Surrogate-model predictions for known or invented materials:

Mn4OsIr2Ga intermetallic (space group Pmm2), (001) facet by ML-DFT-r2SCAN => surface energy 2.01 J/m²